Estimates from a network trained on simulations for real and hypothetical materials (not simulated directly).

PdAsTe4 (100) (I4_132, No. 214) by ML-r2SCAN+rVV10 → workfunction 4.8 eV
Al0.5625Ga0.4375As0.375Sb0.625/In0.4375Al0.4375Ga0.125As0.1875P0.8125 heterojunction, coherently strained to (001)-oriented GaSb by ML-HSE06 + spin-orbit coupling (remark: this method failed a lab check) → conduction band offset of In0.4375Al0.4375Ga0.125As0.1875P0.8125 with respect to Al0.5625Ga0.4375As0.375Sb0.625 -0.4 eV
NaCuTe (P4/nmm), neutral Na vacancy, Na-rich by ML-r2SCAN+rVV10 → E_form 1.2 eV
ZrSeNBr2 (Pbcm, No. 57) by ML-r2SCAN+rVV10 → effective mass of electrons 2.3 mₑ
Ba5Si8O21 (C2/c) by ML-DD-RSH-CAM with spin-orbit coupling → estimated energy gap 8.7 eV
cadmium (10-10)/1L gallium telluride by ML-r2SCAN+rVV10 with HSE06 band edges (remark: this method failed a lab check) → Schottky barrier to the conduction band 0.5 eV
TaCrGeMo3O11 (P4_2nm, No. 102) by ML-r2SCAN+U+rVV10 → formation energy per atom -2.3 eV atom⁻¹
Ba3BiSnO4 (P1, No. 1) by ML-r2SCAN → estimated energy gap 0.3 eV
LaGeNbO6 (P312, No. 149) by ML-HSE06 → estimated energy gap 4.5 eV
Ca3MgAg (P2_1/m, No. 11) by ML-r2SCAN → modulus of rigidity (G) 10 GPa
NASICON-type RbSn$_{2}$(PO$_{4}$)$_{3}$, Li replacing Rb, in the growth that favours it most by ML-r2SCAN with HSE06 band edges (remark: further charges may be stable) → formation energy with the Fermi level at midgap 0.7 eV
Ga7AlO12 (P-1), interstitial H by an ML model of the study of a defect (r2SCAN, against HSE06's band edges) (remark: further charges may be stable) → defect formation energy at mid-gap under the most favorable growth conditions 0.2 eV